Approximate values: calculated results with some random noise added.

As for B in place of Al or Ga at the interface of Al0.25Ga0.75As on GaAs(001) (1.56×10¹⁴ per cm²), the shift in band alignment of Al0.25Ga0.75As with respect to GaAs with approximate DFT (r2SCAN) comes out at 0.0 eV.
Note that the approximate DFT (r2SCAN) change in ΔE_v and ΔE_c (GaAs − Ge) for Sn substituting for Ge at the interface between GaAs and the Ge(001) substrate (0.78×10¹⁴ atoms/cm²) is 0.0 eV.
The entry for Al replacing Ga or In at the interface of In0.25Ga0.75As grown on GaAs(001) (1.56×10¹⁴ atoms/cm²) records the approximate hybrid DFT (HSE06) shift in band alignment of In0.25Ga0.75As with respect to GaAs as 0.01 eV.
If approximate DFT (r2SCAN) is used for B in place of Ga or In at the interface of In0.5Ga0.5P on GaAs(001) (1.56×10¹⁴ per cm²), the resulting shift in band alignment of In0.5Ga0.5P with respect to GaAs is -0.01 eV.
Question: For B replacing Al or Ga at the interface of Al0.25Ga0.75As grown on GaAs(001) (1.56×10¹⁴ atoms/cm²), what is the shift in band alignment of Al0.25Ga0.75As with respect to GaAs in approximate hybrid DFT (HSE06)? Answer: about 0.00 eV.
As for interfacial N-site Te in the Al0.25Ga0.75N/GaN(0001) heterostructure (2.85×10¹⁴ atoms/cm²), the shift in band alignment of Al0.25Ga0.75N with respect to GaN with approximate DFT (r2SCAN) comes out at 0.1 eV.
Approximate hybrid DFT (HSE06) | lead occupying Ge or Si lattice sites at the interface of Si0.75Ge0.25 on (001)-oriented silicon (1.69×10¹⁴ atoms/cm²) (remark: the alloy is an ordered stand-in) | change in ΔE_v and ΔE_c (Si0.75Ge0.25 − Si) | about -0.01 eV
The short answer is that the approximate DFT (r2SCAN) impurity-induced band-offset change (Ge minus Si) for Pb_Ge or Pb_Si at the Ge/Si(110) interface (1.59×10¹⁴ atoms/cm²) is about -0.01 eV.
In the approximate hybrid DFT (HSE06) description of O (interstitial) at the boundary between the GaAs layer and the underlying Ge(001) (1.55×10¹⁴ atoms/cm²) (remark: a nearly equal site gives another shift), the change in ΔE_v and ΔE_c (GaAs − Ge) is 0.07 eV.
According to approximate hybrid DFT (HSE06), the shift in band alignment of AlN with respect to GaN for Mn replacing Al or Ga at the interface of AlN grown on GaN(0001) (2.85×10¹⁴ atoms/cm²) (remark: a nearly equal site gives another shift) equals -0.23 eV.
The shift in band alignment of In0.5Al0.5P with respect to In0.5Ga0.5P obtained with approximate DFT (r2SCAN) for interfacial P-site Sb in the In0.5Al0.5P/In0.5Ga0.5P(001) heterostructure (0.78×10¹⁴ atoms/cm²) is about 0.0 eV.
The table lists the approximate DFT (r2SCAN) change in ΔE_v and ΔE_c (GaAs − Ge) for C substituting for Ge at the interface between GaAs and the Ge(110) substrate (1.46×10¹⁴ atoms/cm²) as 0.0 eV.
Note on O as an interstitial at the interface of GaAs on Ge(001) (0.78×10¹⁴ per cm²) (remark: a nearly equal site gives another shift): change in ΔE_v and ΔE_c (GaAs − Ge) with approximate DFT (r2SCAN) is about 0.0 eV.
For the shift in band alignment of AlAs with respect to GaAs of Sb in place of As at the interface of AlAs on GaAs(001) (1.56×10¹⁴ per cm²), approximate DFT (r2SCAN) yields about -0.01 eV.
Approximate DFT (r2SCAN) predicts the shift in band alignment of In0.25Ga0.75N with respect to GaN for Sc replacing Ga or In at the interface of In0.25Ga0.75N grown on GaN(0001) (2.85×10¹⁴ atoms/cm²) (remark: a nearly equal site gives another shift) to be about 0.15 eV.
Property: shift in band alignment of In0.5Al0.5P with respect to In0.5Ga0.5P; system: interfacial P-site O in the In0.5Al0.5P/In0.5Ga0.5P(001) heterostructure (1.55×10¹⁴ atoms/cm²); approximate hybrid DFT (HSE06) value: 0.01 eV.
We consider Sc in place of Al or Ga at the interface of Al0.5Ga0.5As on GaAs(001) (0.78×10¹⁴ per cm²), for which the approximate DFT (r2SCAN) shift in band alignment of Al0.5Ga0.5As with respect to GaAs is 0.01 eV.
